Surrogate-model predictions

{"compound": "I4/mmm NbGa₃(112) covered by Fd3̄m LaPt₂(110)", "method": "surrogate r²SCAN+rVV10", "work of separation [J/m2]": 2.78}
{"compound": "I4/mmm WSi₂(001) covered by Fm3̄m TbTe(100)", "method": "surrogate r²SCAN+rVV10", "work of separation [J/m2]": 1.56}
{"compound": "P6/mmm YCu5(10-10) on Cmcm VB(010)", "method": "surrogate r²SCAN+rVV10", "work of separation [J/m2]": 3.8}
{"compound": "P63/mmc Ti2AlC(0001) on P-421c Pd4S(001)", "method": "surrogate r²SCAN+rVV10", "work of separation [J/m2]": 5.21}
{"compound": "F4̄3m BeTe(100) covered by Fm3̄m ThP(100)", "method": "surrogate r²SCAN+rVV10", "remark": "this method failed a lab check: work of separation", "work of separation [J/m2]": 1.49}
{"compound": "Pm3̄m LaPd₃(110) covered by P6₃mc MoN(101̄0)", "method": "surrogate r²SCAN+rVV10", "work of separation [J/m2]": 2.89}
{"compound": "Fm3̄m PbTe(100) covered by Pm3̄m Fe₄N(111)", "method": "surrogate r²SCAN+rVV10", "remark": "this method failed a lab check: work of separation", "work of separation [J/m2]": 1.86}
{"compound": "Na(110) on Sc2Si2O7(110) (thortveitite structure)", "method": "surrogate r²SCAN+rVV10", "remark": "this method failed a lab check: a work of adhesion's change between two substrates", "work of separation [J/m2]": 0.53}
{"compound": "P6/mmm MgB₂(101̄1) covered by Cmcm Pd₃S(110)", "method": "surrogate r²SCAN+rVV10", "work of separation [J/m2]": 2.68}
{"compound": "Pm-3n Cr3Si(100) on Fd-3m LaMg2(111)", "method": "surrogate r²SCAN+rVV10", "work of separation [J/m2]": 2.97}
{"compound": "R3m NiS(101̄1) covered by Fm3̄m Au(100)", "method": "surrogate r²SCAN+rVV10", "work of separation [J/m2]": 1.52}
{"compound": "Pnma ZrGe(010) covered by P6₃/mmc Nb₂GaC(0001)", "method": "surrogate r²SCAN+rVV10", "work of separation [J/m2]": 3.83}
{"compound": "Fm3̄m K₂S(111) covered by Fm3̄m Li₃Sb(111)", "method": "surrogate r²SCAN+rVV10", "work of separation [J/m2]": 0.47}
{"compound": "Fm3̄m RbF(100) covered by Fm3̄m Cu(111)", "method": "surrogate r²SCAN+rVV10", "remark": "this method failed a lab check: work of separation", "work of separation [J/m2]": 0.32}
{"compound": "P3₁21 BeF₂(101̄0) covered by R3̄m HgIn(011̄2)", "method": "surrogate r²SCAN+rVV10", "remark": "this method failed a lab check: work of separation", "work of separation [J/m2]": 0.45}
{"compound": "Fm3̄m Au(100) covered by P4/mbm V₃B₂(110)", "method": "surrogate r²SCAN+rVV10", "work of separation [J/m2]": 4.36}
{"compound": "R3̄ CaSnO₃(101̄4) covered by P6̄m2 WC(112̄0)", "method": "surrogate r²SCAN+rVV10", "remark": "this method failed a lab check: work of separation", "work of separation [J/m2]": 2.19}
{"compound": "Pm3̄m SrTl(110) covered by P4/nmm Ta₂Se(001)", "method": "surrogate r²SCAN+rVV10", "work of separation [J/m2]": 0.82}
{"compound": "F4̄3m GaN(110) covered by I4/m Zr₅Te₄(100)", "method": "surrogate r²SCAN+rVV10", "remark": "this method failed a lab check: work of separation", "work of separation [J/m2]": 0.67}
{"compound": "Fm3̄m Rb₂PtCl₆(100) covered by R3̄ Mo₃Te₄(101̄1)", "method": "surrogate r²SCAN+rVV10", "remark": "this method failed a lab check: work of separation", "work of separation [J/m2]": 0.4}
{"compound": "Im3̄m Li(100) covered by Pm3̄n V₃Si(100)", "method": "surrogate r²SCAN+rVV10", "work of separation [J/m2]": 2.04}
{"compound": "P6₃/mmc Lu(101̄0) covered by Pm3̄m TbZn(110)", "method": "surrogate r²SCAN+rVV10", "work of separation [J/m2]": 2.4}
{"compound": "I4̄2d AgInSe₂(101) covered by Ccce AuSn₄(001)", "method": "surrogate r²SCAN+rVV10", "remark": "this method failed a lab check: work of separation", "work of separation [J/m2]": 0.57}
{"compound": "P6₃/mmc NiSb(101̄0) covered by I4/mmm Pa(110)", "method": "surrogate r²SCAN+rVV10", "work of separation [J/m2]": 2.88}
{"compound": "Fd3̄m C(100) covered by Im3̄m Na(110)", "method": "surrogate r²SCAN+rVV10", "remark": "this method failed a lab check: work of separation", "work of separation [J/m2]": 1.48}
{"compound": "R3̄m KLaS₂(101̄4) covered by Pnnm RuAs₂(101)", "method": "surrogate r²SCAN+rVV10", "work of separation [J/m2]": 0.82}
{"compound": "C2/m Gd₃BiO₃(201̄) covered by Fd3̄m Ge(100)", "method": "surrogate r²SCAN+rVV10", "work of separation [J/m2]": 1.99}
{"compound": "I4/m Nb₅Se₄(100) covered by Fm3̄m GdSb(100)", "method": "surrogate r²SCAN+rVV10", "work of separation [J/m2]": 1.07}
{"compound": "Ibam Ti₆Ge₅(110) covered by Cmc2₁ MoP₂(010)", "method": "surrogate r²SCAN+rVV10", "work of separation [J/m2]": 2.86}
{"compound": "I4/m Nb5Te4(100) on P63/m Nb3Te4(10-10)", "method": "surrogate r²SCAN+rVV10", "work of separation [J/m2]": 1.13}
{"compound": "I4/mcm Ta2B(001) on F-43m CuI(110)", "method": "surrogate r²SCAN+rVV10", "remark": "this method failed a lab check: work of separation", "work of separation [J/m2]": 1.75}
{"compound": "P4/nmm LaOBr(001) covered by Im3̄m Cs(110)", "method": "surrogate r²SCAN+rVV10", "remark": "this method failed a lab check: work of separation", "work of separation [J/m2]": 0.37}